README: all listed values are machine-learned estimates of what the stated method would give and should not be cited as calculations or measurements. Some random noise has been added.

What does ML-predicted r2SCAN give for the interfacial segregation energy of Fe at an interstitial site at the plane of contact between PtSn2 and Si(001) (remark: an idealized interface)? about -1.6 eV.
For Si occupying one Ge site at the buried interface of CoSi-covered Ge(001) (remark: an idealized interface), the interface segregation energy (referenced to the dopant inside the semiconductor, negative if the best interface site attracts it) expected from ML-predicted r2SCAN is -0.3 eV.
At the ML-predicted r2SCAN level, the segregation energy per atom (most stable interface position minus a position inside the semiconductor) for interstitial B at the Si(001) face beneath a layer of amorphous Y2O3 (remark: an idealized interface; a learned potential made the glass) is about -2.2 eV.
System: the ZrGe2/Si(001) heterointerface hosting interstitial Ti (remark: an idealized interface); functional: ML-predicted r2SCAN; interfacial dopant segregation energy: about -1.4 eV.
For a system consisting of one Cl atom in an interstitial position at an interface site in the Pt3Si/SiGe(001) stack (remark: an idealized interface), the ML-predicted r2SCAN interfacial segregation energy (energy at the preferred interface site, taking the semiconductor interior as zero) is -1.4 eV.
The value we adopt for the ML-predicted r2SCAN bulk-to-interface segregation energy of substitutional B located at the Si(111)/ErBi boundary (remark: an idealized interface) is about -0.5 eV.
We consider an interstitial Cu atom placed at the Er3Si5-on-Ge(001) interface (remark: an idealized interface), for which the ML-predicted r2SCAN interfacial segregation energy is -2.09 eV.
Density functional theory with ML-predicted r2SCAN puts the best-site segregation energy (interface minus semiconductor interior) for a single Li interstitial in the interfacial region of amorphous Ta0.7La0.3O2.2/Si(001) (remark: an idealized interface; a learned potential made the glass) at about -1.5 eV.
Q: What is the ML-predicted r2SCAN segregation energy (energy change on moving the dopant from inside the semiconductor to its most stable interface site) for one Cr atom in an interstitial position at the junction of Ta (bcc) and Ge(001) (remark: an idealized interface)? A: -3.2 eV.
The segregation energy (final minus initial energy as the dopant leaves the semiconductor interior for the best interface site) for Zr5Te4 on Si(110) with the N_Si substitutional defect at the interface (remark: an idealized interface), according to ML-predicted r2SCAN, is about -3.36 eV.
Method: ML-predicted r2SCAN; property: interface segregation energy (lowest-energy interface site minus semiconductor bulk site); structure: a single B interstitial at the plane of contact between Hf2Cu and Ge(001) (remark: an idealized interface); value: about -2.9 eV.
With exchange and correlation described by ML-predicted r2SCAN, the dopant segregation energy (positive if the dopant prefers the semiconductor interior to every interface site) for an extra C atom between lattice sites at an interface site in the Y5Ge3 (Mn5Si3 type)/Si(001) stack (remark: an idealized interface) is about -2.9 eV.
We consider an interstitial Au atom at the Mo3Ge/Ge(001) interface (remark: an idealized interface), for which the ML-predicted r2SCAN minimum segregation energy (interface minus semiconductor interior, at the most favourable site) is about -3.15 eV.
Density functional theory with ML-predicted r2SCAN puts the segregation energy (best interface site versus semiconductor bulk, negative values favour pile-up) for a single Hf interstitial in the interfacial region of Cu/Ge(110) (remark: an idealized interface) at -2.64 eV.
ML-predicted r2SCAN puts the solute segregation energy (energy with the dopant at its preferred interface site less that with it in the semiconductor) for interstitial Zn at the interface that Si(001) forms with TaB2 (remark: an idealized interface) at -2.39 eV.
For reference, the ML-predicted r2SCAN segregation energy (dopant energy at the best interface site minus that inside the semiconductor) for an interface between Ta2Si (CuAl2 type) and Si(001) containing a single B atom replacing Si (remark: an idealized interface) is -1.1 eV.
System: Ti5Si3 (Mn5Si3 type) on Ge(110) with an interstitial N atom at the interface (remark: an idealized interface); functional: ML-predicted r2SCAN; bulk-to-interface transfer energy (dopant energy at the best interface site minus that in the semiconductor): about -3.2 eV.
